Machine-learning estimates, not calculations

Q: What does estimated HSE06 give for the As_O–V_O complex with charge +1 in ZrO2 [P21/c] (monoclinic)?
A: The migration barrier is 2.68 eV.

Task: estimate the ML-estimated HSE06 result for the Zn_Al-Li_i pair in zinc-blende AlAs [F-43m].
Answer: complex binding energy, Zn_Al(-1) + Li_i(+1) → Zn_Al–Li_i(0) 0.53 eV

Task: estimate the surrogate hybrid DFT (HSE06) result for a complex of a carbon interstitial defect and a vanadium interstitial defect in ZnTe (zinc telluride).
Answer: pair binding energy ((C_i–vanadium_i)¹⁻ from C_i²⁻ + vanadium_i¹⁺, > 0 is attractive) 1.67 eV

Q: What does surrogate HSE06 give for the Zr-on-B substitution in the first coordination shell of substitutional B on the N site in bulk hexagonal BN (remark: shallow levels aren't counted)?
A: The ε(+1/0) − E_V is 2.05 eV.

Task: estimate the surrogate r2SCAN result for the -4 state of the Cu_Al-V_Al pair in Al2O3 (corundum).
Answer: diffusion barrier 2.26 eV

Task: estimate the estimated HSE06 result for the K_i defect and one Sn atom in place of a host Si atom side by side in α-quartz SiO2.
Answer: neutral binding energy 2.67 eV

Task: estimate the ML-predicted HSE06 result for a Ga_Zn substitution paired with a N atom at an interstitial site in wurtzite ZnO.
Answer: binding energy of the +2 complex -0.6 eV

Q: What does ML-HSE06 give for the P_Sn-Ta_Sn complex in cassiterite (SnO2)?
A: The neutral complex dissociation energy is -0.06 eV.

Q: What does ML-estimated HSE06 give for substitutional W on the Ga sublattice paired with Y substituting for Ga in wurtzite GaN (remark: shallow levels aren't counted)?
A: The ε(+2/+1) measured down from the conduction band edge is 1.32 eV.

Q: What does ML-HSE06 give for the nearest-neighbour pair of Mo substituting for In and substitutional I on the P site in zinc-blende InP?
A: The binding energy (positive if they attract) (I_P(+2) + Mo_In(+1) → I_P–Mo_In(+3)) is -0.14 eV.

Q: What does ML-HSE06 give for a nearest-neighbor pair of oxygen replacing a magnesium atom and carbon substituting for oxygen in rock-salt MgO (remark: shallow levels aren't counted)?
A: The 0/-1 thermodynamic level (from VBM) is 3.9 eV.

Task: estimate the ML-estimated HSE06 result for Be occupying one C site adjacent to the Be-on-C substitution in C [Fd-3m].
Answer: binding energy (positive if they attract) (Be_C(-1) + Be_C(0) → Be_C–Be_C(-1)) 3.39 eV

Q: What does ML-r2SCAN give for Ar migration by the interstitial mechanism in InGaZnO4 [P2/m] (ordered crystalline, charge 0)?
A: The migration barrier is 0.98 eV.

Q: What does ML-r2SCAN give for vacancy-assisted Bi on Si sites (with V_Si), q = -1 in SiC (4H)?
A: The energy barrier for diffusion (excluding formation) is 4.33 eV.

Q: What does ML-HSE06 give for the first-neighbour pair formed by Ni at an interstitial site and a single Mg atom replacing Ga in β-Ga2O3 (remark: shallow levels aren't counted)?
A: The E(+1/0) − E_VBM is 3.02 eV.

Task: estimate the surrogate HSE06 result for P in interstitial configuration carrying total charge +5 in Y2O3 [Ia-3] (bixbyite).
Answer: rate-limiting migration barrier 2.73 eV

Task: estimate the ML-predicted HSE06 result for a nearest-neighbor pair of a Fe atom at an interstitial site and a Ge vacancy in SiGe, ordered as zinc blende (the real alloy is random).
Answer: binding energy (positive if they attract) (between neutral defects) 1.81 eV

Task: estimate the ML-predicted r2SCAN result for vacancy-mediated O_Ta (V_Ta partner) in Ta (bcc).
Answer: migration energy 1.02 eV

Q: What does estimated r2SCAN give for the I_O-V_O pair [+3] in bixbyite Sc2O3?
A: The rate-limiting migration barrier is 2.28 eV.

Task: estimate the ML-HSE06 result for B on Zr's site next to interstitial Li in HfZrO4 [Pc] (an ordered alloy).
Answer: binding energy (positive if they attract) (between neutral defects) 5.43 eV

Q: What does estimated HSE06 give for an antimony atom occupying a gallium site beside niobium in place of one gallium atom in zinc-blende GaAs?
A: The neutral complex dissociation energy is 0.21 eV.

Task: estimate the ML-HSE06 result for a single I atom replacing Te and a vacant Te site side by side in zinc-blende CdTe.
Answer: neutral-state association energy 0.25 eV

Q: What does ML-HSE06 give for C on the Sn sublattice immediately neighbouring As at a site normally held by Sn in alpha-SnO [P4/nmm] (remark: shallow levels aren't counted)?
A: The E_C − ε(+3/+1) is 0.53 eV.

Task: estimate the ML-HSE06 result for a defect pair of silver at a substitutional site and vanadium at a substitutional site in Si.
Answer: binding energy (positive if they attract) (Ag_Si(-1) + vanadium_Si(0) → Ag_Si–vanadium_Si(-1)) 1.47 eV